Surrogate-model predictions for possibly hypothetical materials (not calculations):

Ti3Si [Pmmn], (001) surface by ML-DFT-r2SCAN → work function Φ 4.13 eV
interface between Ta$_3$Tl and a-Al$_2$O$_3$ by ML-DFT-r2SCAN (remark: a learned potential made the glass) → unrelaxed work of separation 1.07 J/m^2
tetragonal Ca$_4$SbAsO [I4mm], lithium incorporated on the calcium sublattice by ML-DD-RSH-CAM (remark: further charges may be stable) → (1-/0) charge transition level above the VBM 0.02 eV
amorphous SiO$_2$/HfO$_2$ interface modified by an oxide layer of 75 at.% Tl and 25 at.% Ti on a cation basis by ML-DFT-r2SCAN (remark: a learned potential made the glass; this method failed a lab check; the HfO2 is largely crystalline) → V$_{th}$ shift -0.995 V
Mg3SiO5 [P63mc] by ML-DFT-r2SCAN → ΔE$_f$ -2.91 eV/atom
monoclinic Ag$_2$CdSnSe$_2$S$_2$ [C2], antimony incorporated on the sulfur sublattice by an ML model of the study of a defect (r2SCAN+rVV10, against HSE06's band edges) (remark: further charges may be stable) → ΔE$_f$ of the defect at midgap under optimal growth conditions for its formation 1.62 eV
germanium-antimony-sulfur glass (7 at.% Ge, 14 at.% Sb and 79 at.% S) by ML-DFT-HSE06 (remark: a learned potential made the glass) → estimated gap without tail states 2.44 eV
MgPd on top of AlGaN$_2$ (10$\bar{1}$0) by ML-r2SCAN with HSE06 band edges (remark: this method failed a lab check) → n-type barrier height 2.10 eV
orthorhombic BaCO$_3$ [Pnma], chlorine incorporated on the oxygen sublattice, at the defect's most favorable μ limit by ML-r2SCAN with HSE06 band edges (remark: further charges may be stable) → formation energy ΔE$_f$ with the Fermi level at the center of the bandgap 2.94 eV
trigonal Li$_2$TaF$_6$ [P$\bar{3}$1m], neutral lithium-site vacancy, in the lithium-rich limit by ML-DFT-r2SCAN → defect formation energy 2.06 eV
Cs12CoCu4 [Im-3], neutral Co vacancy, Co-rich by ML-DFT-r2SCAN → defect formation energy -0.34 eV
amorphous Mo93Ca7 oxide by ML-r2SCAN+rVV10 (remark: a learned potential made the glass) → Young's modulus (Y) 40.6 GPa
orthorhombic Y$_3$Co$_2$Si$_3$ [Cmcm], $\mathrm{Y_{i}}$ diffusion, path: the easiest by ML-r2SCAN on a learned potential's paths → diffusion barrier 0.82 eV
NbC (100)–single-layer BiOBr interface by ML-r2SCAN+rVV10 with HSE06 band edges (remark: this method failed a lab check) → n-type barrier height -0.55 eV
(001) orthorhombic Nd$_3$Cu$_4$Ga$_4$ surface [Immm] by ML-RPBE → adsorption energy of atomic oxygen at the GGA-RPBE level -1.96 eV
NaNiPO4 [Cc] by ML-r2SCAN+U (remark: without LO-TO splitting) → highest Γ-point phonon frequency 1129 1/cm
(110) cubic ZnNbF$_6$ surface [Fm$\bar{3}$m], from the bulk band edges by ML-DFT-HSE06 → VBM depth below vacuum 6.27 eV
(11$\bar{1}$) monoclinic LaMg$_2$Pd$_2$Au$_2$ surface [Cm] by ML-DFT-r2SCAN → γ$_{surf}$ 1.02 J/m^2
(110) tetragonal La$_2$YMg surface [P4mm] by ML-DFT-r2SCAN → work function Φ 3.17 eV
Ir (111)–MgF$_2$ (110) interface by ML-r2SCAN+rVV10 (remark: this method failed a lab check) → interfacial cleavage energy 0.57 J/m^2
quadruple perovskite LaCu$_3$Ru$_4$O$_{12}$, neutral ruthenium-site vacancy, in the ruthenium-rich limit by ML-DFT-r2SCAN → defect formation energy 1.58 eV
rhombohedral CaCuIn$_4$N$_8$ [R3m] by ML-DFT-r2SCAN → ħω_p 1.57 eV
(0001) trigonal KAlW$_2$O$_8$ surface [P$\bar{3}$m1], from the bulk band edges by ML-DFT-HSE06 → VBM depth below vacuum 7.41 eV
BaTi$_x$Ge$_{1-x}$O$_3$ (x = 0.5)/LaScO$_3$ on a (001) KTaO$_3$ substrate by an ML model of a dielectric-dependent hybrid+SOC (remark: this method failed a lab check) → barrier height for holes going from BaTi$_{0.5}$Ge$_{0.5}$O$_3$ to LaScO$_3$ 0.05 eV
monoclinic Mg$_4$Al$_2$Te$_7$ [P2$_1$] by ML-r2SCAN+rVV10 (remark: without LO-TO splitting) → highest Γ-point phonon frequency 346 1/cm
RhGa on top of AlGaN$_2$ (10$\bar{1}$0) by ML-r2SCAN with HSE06 band edges (remark: this method failed a lab check) → n-type barrier height 1.97 eV
NbPd3 on H-terminated diamond(001) by ML-DFT-r2SCAN → interface energy per unit area 1.88 J/m^2
(111) cubic V$_{23}$C$_6$ surface [Fm$\bar{3}$m] by ML-DFT-r2SCAN → γ$_{surf}$ 2.77 J/m^2
orthorhombic Ba$_2$Cu$_5$Cr$_2$ [Cmcm] by ML-DFT-r2SCAN → shear modulus of elasticity 21.5 GPa
Si$_{16.5}$Al$_{13.6}$Ta$_{6.6}$O$_{50}$N$_{13.3}$ glass by ML-DFT-HSE06 (remark: a learned potential made the glass) → estimated electronic band gap taking tail states into account 3.90 eV
MgRuIn4 [I4/mcm] by ML-DFT-r2SCAN → estimated bandgap energy 0.00 eV
CsTa2O5F [#92] by ML-DFT-HSE06 → ε$_∞$ 3.73